H₂Mn₉GeO₁₂ [No. 156] by ML-r²SCAN+U → formation energy -1.83 eV/atom
Nb₅Pd₂ [No. 139] by ML-r²SCAN (remark: without LO-TO splitting) → highest phonon wavenumber at q = 0 (without LO–TO splitting) 258 cm⁻¹
TlGdS2 [R-3m], (0001) surface by ML-r²SCAN+rVV10 → VBM depth below vacuum 4.54 eV
Ca₂HgZnS₄ [No. 121] by ML-r²SCAN → valence-band hole effective mass 1.90 m_e